- Y12Fe3Cu3Sn9Pt7 in Cmmm: ML-DFT-r2SCAN average sound velocity 2.62 km s⁻¹
- Rb2Mo3PdWS11 in Fddd: ML-r²SCAN+rVV10 shifted to the HSE06 gap birefringence (λ = 589 nm) 0.48
- BaAcFe3O7 in Cmm2: ML-DFT-r2SCAN hole DOS effective mass 9.8 m0
- Ca2ScRu2 in I4/mmm: ML-DFT-r2SCAN unscreened plasma energy (minimum over polarisation directions) 2.95 eV